Neural-network predictions for known or invented materials.

ML-r2SCAN meta-GGA run on Zr16Cu7Ni8Rh [Pmc21] finished: width of hyperbolic range = 0.00 eV
ML-r2SCAN meta-GGA run on La9Pr3In10Sn2 [Immm] finished: width of hyperbolic range = 0.00 eV
ML-r2SCAN meta-GGA run on CaRhCuGa2 intermetallic [#119] finished: width of hyperbolic range = 0.00 eV
ML-r2SCAN meta-GGA run on Sc4Rh3C5 [C2/m] finished: width of hyperbolic range = 0.00 eV
ML-r2SCAN meta-GGA run on RhPd2Si [Cmcm] finished: width of hyperbolic range = 0.00 eV
ML-r2SCAN meta-GGA run on YScPd3 intermetallic [#63] finished: width of hyperbolic range = 0.00 eV
ML-r2SCAN meta-GGA run on Ni8Bi2Ag [P3] finished: width of hyperbolic range = 0.00 eV
ML-r2SCAN meta-GGA run on Ba2ScCrFe8 intermetallic [#156] finished: width of hyperbolic range = 0.00 eV
ML-r2SCAN meta-GGA run on Sr2LaZn intermetallic [#99] finished: width of hyperbolic range = 0.00 eV
ML-r2SCAN meta-GGA run on YAu4Cu3 [R-3m] finished: width of hyperbolic range = 0.00 eV
ML-r2SCAN meta-GGA run on Mg6AuCr2 [Immm] finished: width of hyperbolic range = 0.00 eV
ML-r2SCAN meta-GGA run on La2PdAl intermetallic [#25] finished: width of hyperbolic range = 0.00 eV
ML-r2SCAN meta-GGA run on HfC (hafnium carbide) [#189] finished: width of hyperbolic range = 0.00 eV
ML-r2SCAN+rVV10 run on Ni2Co2Se5 (nickel cobalt selenide) [#194] finished: width of hyperbolic range = 0.00 eV
ML-r2SCAN meta-GGA run on Sc4RhAg2Au [R-3m] finished: width of hyperbolic range = 0.00 eV
ML-r2SCAN meta-GGA run on Pd3Ir12Au intermetallic [#123] finished: width of hyperbolic range = 0.00 eV
ML-r2SCAN meta-GGA run on YCu2Zn10 intermetallic [#69] finished: width of hyperbolic range = 0.00 eV
ML-r2SCAN meta-GGA run on SrRhPtAl2 [P4/nmm] finished: width of hyperbolic range = 0.00 eV
ML-r2SCAN meta-GGA run on Ca2Fe9Ga intermetallic [#123] finished: width of hyperbolic range = 0.00 eV
ML-r2SCAN meta-GGA run on Au5ZnSn [P4/mmm] finished: width of hyperbolic range = 0.00 eV
ML-r2SCAN meta-GGA run on La4CuGa3 [P4/mmm] finished: width of hyperbolic range = 0.00 eV
ML-r2SCAN meta-GGA run on Fe3Ge2BiRh5Au2 [Pmn21] finished: width of hyperbolic range = 0.00 eV
ML-r2SCAN meta-GGA run on GaAlF [P21/m] finished: width of hyperbolic range = 0.68 eV
ML-r2SCAN meta-GGA run on Sc2Ga6Al intermetallic [#164] finished: width of hyperbolic range = 0.00 eV